ML estimates for possibly hypothetical materials:

When Na4Mg2Mn3VSeS9(210) surface (space group Pc) (from the bulk band edges) is calculated with ML-HSE06, the ionization potential (IP) is 5.68 eV. We ran ML-r2SCAN on Yb2Ni3GaSi4 (space group P-4m2) and found that its unscreened plasma frequency is 4.11 eV. We ran ML-BEEF-vdW, on RPBE's structures on TaNb2Ga2C2(10-14) surface (space group P63/mmc) and found that its E_ads of CO (BEEF-vdW) is -1.51 eV. We ran ML-r2SCAN+U on SnTi2(As2O7)2 (space group P1) and found that its heat of formation is -1.94 eV atom⁻¹. We ran ML-r2SCAN on SrSi2Sb2(311) surface (space group Fm-3m) and found that its E_ads of NH3 (r2SCAN) is -0.95 eV. We ran ML-r2SCAN on amorphous Si51Sr29V20 oxide (remark: a learned potential made the glass) and found that its estimated energy gap including band tails is 3.09 eV. When HfWCu(103) surface (space group Imma) is calculated with ML-r2SCAN, the work function is 4.09 eV. When Ga2AsSb(001) contacted by iron monostannide is calculated with ML-r2SCAN, the interface energy per unit area is 1.22 J/m². We ran ML-r2SCAN on Bi2Sc4Se9 (space group P-3c1) (remark: without LO-TO splitting) and found that its top zone-centre optical mode is 278 cm-1. We ran ML-r2SCAN on Bi5B3Mo6Pt3 (space group P4mm) and found that its room-temperature resistivity is 56 μΩ-cm. When amorphous Y75Ge16La9 oxide is calculated with ML-r2SCAN with HSE06's shift (remark: a learned potential made the glass; this method failed a lab check), the estimated optical gap E_opt from Tauc extrapolation is 5.11 eV. We ran ML-HSE06 + SOC on the Zn0.6875Mg0.3125O/In0.0625Al0.375Ga0.5625N heterojunction, (10−10) orientation, at the in-plane lattice constant of ZnO (remark: this method failed a lab check) and found that its valence band step from the second layer to the first layer is -0.08 eV. We ran ML-r2SCAN on a-Si79N16C5 (2.488 g/cc) (remark: a learned potential made the glass) and found that its total dielectric constant (electronic + ionic) is 16.9. When the GaAs0.625P0.375/Al0.1875In0.8125As heterojunction, (001) orientation, at the in-plane lattice constant of In0.625Al0.375As is calculated with ML-HSE06 + SOC (remark: this method failed a lab check), the conduction band step from the first layer to the second layer is -0.23 eV. We ran an ML model of the study of a defect (r2SCAN, against HSE06's band edges) on interstitial O in Ca2MgHg9Te12 (space group Cmce) (remark: further charges may be stable) and found that its defect formation energy for a midgap Fermi level, minimized over the allowed atomic chemical potentials is 1.81 eV. When LiTlRa2Cd4W2O8(PO4)4 (space group C2) is calculated with ML-r2SCAN+rVV10, the estimated band gap Eg is 2.40 eV. We ran an ML model of a dielectric-dependent hybrid + SOC on the Bi0.5La0.5InO3/lead titanate heterojunction, (001) orientation, at the in-plane lattice constant of AgNbO3 (remark: this method failed a lab check) and found that its conduction band step from the first layer to the second layer is -1.30 eV. We ran ML-HSE06 on Li4Zn2OS3 (space group Cm) and found that its heat of formation is -1.37 eV atom⁻¹. We ran ML-r2SCAN on LiLaGeO4 (space group Pbcn) and found that its hole mass is 3.5 m0. When the In0.1875Ga0.8125As0.75P0.25/Al0.625Ga0.375As0.6875P0.3125 heterojunction, (001) orientation, at the in-plane lattice constant of Si0.03Ge0.97 is calculated with ML-HSE06 + SOC (remark: this method failed a lab check), the valence band step from the second layer to the first layer is 0.36 eV. We ran ML-DD-RSH-CAM with spin-orbit coupling on K2ZrBr4Cl2 (space group C2/m) and found that its estimated band gap Eg is 5.30 eV. We ran ML-HSE06 on InPoF (space group C2/m) and found that its high-frequency relative permittivity is 6.98. When Mn4FeCuGeAs4 (space group R3m) is calculated with ML-r2SCAN, the estimated band gap Eg is 0.00 eV. We ran ML-r2SCAN+rVV10 on ZnAlCrS4 (space group P3m1) and found that its average linear thermal expansion coefficient at 300 K is 7.3 ppm/°C.